formula; space group; theory; shear modulus of elasticity [GPa]
AlNi16RhSi4; P-62m, no. 189; ML-r²SCAN; 85